Q: What does ML-r2SCAN+rVV10 give for glassy Ti<sub>0.55</sub>Nb<sub>0.17</sub>Hf<sub>0.16</sub>La<sub>0.12</sub>O<sub>x</sub> (remark: a learned potential made the glass)?
A: The Young's modulus is 113 GPa.

Q: What does ML-r2SCAN+rVV10 give for glassy Ge<sub>0.37</sub>Ti<sub>0.34</sub>Ta<sub>0.2</sub>P<sub>0.09</sub>O<sub>x</sub> (remark: a learned potential made the glass)?
A: The Young's modulus is 71 GPa.

Q: What does ML-r2SCAN+rVV10 give for glassy Si-Mg-Y-Al-O-N (cation ratio Si:Mg:Y:Al = 56:18:14:12, N/(N+O) = 0.44) (remark: a learned potential made the glass)?
A: The Young's modulus is 145 GPa.

Q: What does ML-r2SCAN+rVV10 give for glassy Y–Ge–Sb–Se (7 at.% Y, 5 at.% Ge, 64 at.% Sb and 24 at.% Se) (remark: a learned potential made the glass)?
A: The Young's modulus is 31.1 GPa.

Task: estimate the ML-r2SCAN+rVV10 result for glassy K<sub>0.56</sub>Bi<sub>0.44</sub>O<sub>x</sub> (remark: a learned potential made the glass).
Answer: Young's modulus 28.3 GPa

Task: estimate the ML-DFT (r2SCAN) result for melt-quenched amorphous Zr–Mo–B (54 at.% Zr, 18 at.% Mo and 28 at.% B) (remark: a learned potential made the glass; the modulus is about 15% above a fully relaxed glass's).
Answer: Young's modulus 120 GPa

Q: What does ML-r2SCAN+rVV10 give for glassy Ta<sub>0.63</sub>Al<sub>0.33</sub>B<sub>0.04</sub>O<sub>x</sub> (remark: a learned potential made the glass)?
A: The Young's modulus is 96 GPa.

Task: estimate the ML-r2SCAN+rVV10 result for glassy Zr<sub>0.57</sub>Ga<sub>0.29</sub>Ta<sub>0.14</sub>O<sub>x</sub> (remark: a learned potential made the glass).
Answer: Young's modulus 125 GPa